| Crystal | Symmetry | Functional | Static refractive index n(0) |
|---|---|---|---|
| K2ZnNbS4 | Fddd | ML-r²SCAN+rVV10 shifted to the HSE06 gap | 2.2 |
| Sr2Ag2NiO2Se2 | I4/mmm, tetragonal | ML-r²SCAN shifted to the HSE06 gap | 2.5 |